A machine-learned model estimated all of the following values to approximate the stated functional; they are not calculations or measurements. Some random noise has been added.

Question: For Co(0001) on SrO-ended cubic perovskite-type SrTiO3(001) with O at 0.40 monolayer coverage trapped beneath the film (remark: this method failed a lab check: a work of adhesion's change between two substrates), what is the relaxed work of adhesion in estimated r2SCAN+rVV10? Answer: 0.82 J/m2.
Note that the estimated r2SCAN segregation energy (energy change on moving the dopant from inside the semiconductor to its most stable interface site) for an interstitial Cr atom at the ZrSi2 (C49)/Ge(111) interface (remark: an idealized interface) is -2.86 eV.
Going by estimated r2SCAN, the separation energy per unit area (after relaxation, impurity kept on the side that minimizes the energy) for a layer of TiN(001) on a substrate of rock salt-type HfC(001) with 1/3 ML of B sandwiched between them (remark: not checked against measurements) should be 1.4 J/m².
In estimated r2SCAN+rVV10, the relaxed adhesion energy (work per area to split the interface, minimized over which surface keeps the impurity) associated with tugarinovite-type MoO2(010) coated with Re(0001), with 9.9 P atoms per square nanometre at the boundary (remark: this method has passed no lab check, and failed one on pairs that react) is about 0.34 J/m².
For the TiN(001)/Ti-ended 312 MAX-type Ti3AlC2(0001) stack with 8.2 atoms/nm² of O between the layers (remark: not checked against measurements), the relaxed interfacial work of separation expected from estimated r2SCAN is 1.1 J/m².
We report the estimated r2SCAN relaxed separation work for RuAl(110) on bixbyite-type In2O3(110) with 0.25 ML of B between them (remark: not checked against measurements) as about 2.4 J/m2.
Within the estimated HSE06 approximation, the pairwise binding energy for an interstitial Sc atom directly beside the Y_Si substitutional defect in SiGe (F-43m) (remark: all defects neutral) takes the value 2.6 eV.
The pair stabilization energy (energy saved by combining two neutral defects into a neutral complex) obtained with estimated HSE06 for Sb occupying one Ge site directly beside Mg substituting for Si in SiGe is 1.4 eV.
